Estimates, from a fitted model

compound | ML-estimated band gap E_g [eV]
InAlS3 2.85
Cd0.4Mg0.6Te 2.59
Zn0.82Cd0.18Se 2.40
MgNiP2Se7 1.48
Li3.5Cr1.5TeO6 2.58
Na0.41K0.59I 5.57
Sb0.9215Gd0.0485Bi0.95S3.08 1.29
Zn5.81GaSn0.19O8 3.10
Na0.3Li0.7CuO 2.38
BrAsS 2.40
Bi2Sn2O7 2.85
AgInAs2S6 1.95
LiAlTe2O6 4.47
TaSn3O4F3 3.24
La3WBr3O6 (P6_3/m, hexagonal) 3.59
Ba3Tb4O9 4.81